Surrogate-model predictions

Calculations on the Zn-Ni pair (Zn_C–Ni_i) in 3C-silicon carbide with ML-predicted HSE (remark: shallow levels aren't counted) yield a (0/+) charge transition level above the VBM of 0.68 eV.
With estimated HSE, we obtain for the Se-vacancy pair (Se_O–V_O) in ferroelectric orthorhombic hafnium oxide a pair binding energy (> 0 is attractive) for neutral pair from neutral constituents of 0.6 eV.